Surrogate-model predictions for possibly hypothetical materials (not first-principles results):

Compound, Space group, Case, Functional, Remark, Result
LiNaSiO4, Pnma, (121) surface, ML-r²SCAN, -, surface formation energy 0.77 J m⁻²
2L-TiNi, -, -, ML-r2SCAN+rVV10, this method failed a lab check, work of separation 0.391 J m⁻²
Ti3Mn3As4P2Se8O16, P3m1, temperature: 300 K, ML-r2SCAN+U, -, isotopically pure κph 2.26 W m-1 K-1
"SiO2/HfO2 (amorphous, oxide dipole layer with Ga/Yb = 50/50, Ga + Yb dose: 10.9×10¹⁴ atoms/cm²)", -, -, ML-r²SCAN, a learned potential made the glass; this method failed a lab check; the HfO2 is largely crystalline, threshold voltage shift -0.069 V
Ir, Fm-3m, Sr at infinite dilution, ML-r²SCAN, -, solution energy E_sol (elemental solute reference) 3.53 eV
SmMgPt, P-62m, -, ML-r²SCAN, -, E_form -0.98 eV per atom
Y12Lu5Al12Sn18W18, Cmmm, -, ML-PBEsol + SOC, -, resistivity ρ at 300 K 94 μΩ-cm
Sr2SmCoP2S8, P2_1/c, -, ML-r2SCAN+rVV10, -, E_form -1.43 eV per atom
monoclinic Sr2ScSbO6, -, "neutral vacancy on the O sublattice, at the O-rich extreme", ML-r²SCAN, -, defect formation energy 4.72 eV
1L-SnSe in contact with PtTe2, -, -, ML-r2SCAN+rVV10, -, unrelaxed W_sep 0.39 J m⁻²
CaZnS2, R-3m, -, ML-r2SCAN+rVV10, -, estimated band gap 2.55 eV
Zr(0001) on ZrO2(001) (tetragonal zirconia structure), -, -, ML-r2SCAN+rVV10, this method failed a lab check, work of separation 2.67 J m⁻²